ML-hybrid DFT (HSE06) predicts that substitutional N on the S site in orthorhombic germanium(II) sulfide in Pnma (remark: further charges may be stable) has a (0/-1) defect level above the top of the valence band of 0.23 eV.

ML-DD-RSH-CAM predicts that substitutional Li on the Sr site in trigonal SrCa$_{2}$O$_{3}$ in P$\bar{3}$m1 (remark: further charges may be stable) has a (0/-1) defect level above the top of the valence band of 1.84 eV.